Estimates for ideal, clean interfaces

{"formula": "Pm-3m TiIr3(110) on P63/mmc Be(0001)", "xc": "ML-estimated r2SCAN+rVV10", "interfacial work of separation [J m⁻²]": 5.01}
{"formula": "Pt(110) with an ErMg(100) overlayer", "xc": "ML-estimated r2SCAN+rVV10", "interfacial work of separation [J m⁻²]": 5.49}